Surrogate-model predictions for materials that may not exist

ML-r2SCAN+rVV10 run on AgGa4P3Se2 (P2), (110) surface plane finished: IP = 5.6 eV
ML-r2SCAN meta-GGA run on Gd2CoGe2 (C2/m), (100) surface plane finished: surface energy = 1.2 J/m2
an ML model of the study of adsorption in HSE06 (starting from r2SCAN's structures) run on RhZnGa4 (I4/mcm), (110) surface plane finished: ΔE_ads(CO) at the HSE06 level = -0.8 eV
ML-HSE06+SOC run on Si1−xGex (x = 0.78125)/Si1−xGex (x = 0.5625) interface, strained to GaAs (110) (remark: this method failed a lab check) finished: valence band lineup (Si0.21875Ge0.78125 measured from Si0.4375Ge0.5625) = 0.1 eV
ML-r2SCAN with HSE06 band edges run on PtSi contact on 4H-SiC(000-1) (remark: this method failed a lab check) finished: E_c − E_F at the interface = 1.4 eV
ML-r2SCAN meta-GGA run on HfSc7Zn4Ag10 (R3) finished: B_0 = 93 GPa
ML-r2SCAN meta-GGA run on SrAgGaF6 (P-31c), (0001) surface plane finished: IP = 6.0 eV
ML-r2SCAN meta-GGA run on Y4IrGa (F-43m) finished: B_0 = 70 GPa
ML-r2SCAN meta-GGA run on SrCaRu2O8 (Fd-3m) finished: B_0 = 71 GPa
ML-r2SCAN+U+rVV10 run on AlSiF6 (P-1), (11-1) surface plane finished: surface energy = 0.5 J/m2
ML-r2SCAN+rVV10 with HSE06 band edges run on CaGa4O7(20-1) deposited on Rb2SnCl6(111) finished: valence band lineup (CaGa4O7 measured from Rb2SnCl6) = 1.1 eV
ML-r2SCAN meta-GGA run on Pd3P on AlSb(001) finished: specific interfacial energy = 0.0 J/m2
an ML model of a dielectric-dependent hybrid+SOC run on CaSnO3/La0.5Bi0.5Al0.25Sc0.75O3 interface, strained to SrTiO3 (001) (remark: this method failed a lab check) finished: valence band lineup (CaSnO3 measured from La0.5Bi0.5Al0.25Sc0.75O3) = -1.7 eV
ML-r2SCAN meta-GGA run on SrErGa2Al2 (P3m1) finished: B_0 = 61 GPa
ML-r2SCAN meta-GGA run on LaOTe (Cmce) finished: static ε_r = 20
ML-r2SCAN meta-GGA run on ZnMo2O7 (P2_1) (remark: without LO-TO splitting) finished: highest phonon wavenumber at q = 0 (without LO–TO splitting) = 1016 cm-1
ML-r2SCAN meta-GGA run on ordered Ti1.5Zr0.5Zn (P4/mmm) finished: formation energy from the elements = -0.2 eV/atom
ML-r2SCAN+rVV10 run on PaZr2 (P6/mmm), (11-21) surface plane finished: surface energy = 2.1 J/m2
ML-r2SCAN+rVV10 run on Co3O2(SO4) (P222_1) finished: m_h = 10 m₀
ML-r2SCAN+rVV10 with HSE06 band edges run on PbTeN2 (Pm), Te vacancy, in the growth that favours it most (remark: further charges may be stable) finished: formation energy ΔE_f with the Fermi level at the center of the bandgap = 1.6 eV
ML-r2SCAN+rVV10 with HSE06 band edges run on Rb2AgNbS4 (Fddd), Ti_Nb defect, in the growth regime where the defect forms most readily (remark: further charges may be stable) finished: formation energy ΔE_f with the Fermi level at the center of the bandgap = 0.2 eV
an ML model of the study of a defect (r2SCAN, against HSE06's band edges, with one trapped carrier's self-interaction removed) run on zinc orthosilicate (R-3), Ta_Zn defect (remark: further charges may be stable) finished: formation energy of the defect with the Fermi level at mid-gap, under growth conditions that favour it = 0.1 eV
ML-r2SCAN+rVV10 run on SiNH3 (P-3), (0001) surface finished: IP = 5.0 eV
ML-r2SCAN meta-GGA run on BaSrCa4 (F-43m), (100) surface plane finished: E_vac − E_F = 2.6 eV
ML-r2SCAN meta-GGA run on Ba3Sn11 (P-3m1) finished: B_0 = 37 GPa
ML-r2SCAN+rVV10 and PBEsol run on K9GdTe6 (I4/m) finished: static ε_r = 8
ML-r2SCAN+rVV10 run on C11H15N3O6 (P-1) finished: m_h = 11 m₀
ML-GW (G0W0@r2SCAN) run on Y2TeS2 (P-3m1) finished: estimated energy band gap = 2.9 eV
ML-r2SCAN+rVV10 run on ZrTe2(0001)/Y3Al5O12(110) interface (remark: this method failed a lab check) finished: work of interfacial separation = 0.5 J/m2
ML-r2SCAN+rVV10 with HSE06 band edges run on CuInO2(01-12) deposited on hexagonal CdS(10-10) finished: valence band lineup (CuInO2 measured from CdS) = 0.7 eV
ML-r2SCAN with HSE06 band edges run on Pt3In contact on AlGaN2(10-10) (remark: this method failed a lab check) finished: E_c − E_F at the interface = 2.4 eV
ML-r2SCAN meta-GGA run on largely disordered Al3Pt on amorphous Al2O3 with 4.5 O/nm² between them (remark: a learned potential made the glass; this method failed a lab check) finished: gate electrode EWF = 3.6 eV